# ML estimates for possibly hypothetical materials (not calculations)

When monoclinic GeTeS (P2$_1$/c) (at 300 K) is calculated with ML-r2SCAN+rVV10, the κ$_{lat}$ (c axis) is 1.71 W/m·K.
We ran ML-r2SCAN+U on orthorhombic GdV$_2$O$_5$ (Pbam) (at 300 K) and found that its lattice thermal diffusivity α$_L$ is 2.41 mm²/s.